{"compound": "Y3InTe6", "space_group": "C2/m, no. 12", "method": "ML-r2SCAN", "r2SCAN-calculated ε_inf": 9.4}
{"compound": "RbCu2Br3", "space_group": "Pnma", "method": "ML-HSE06", "optical dielectric constant": 3.41}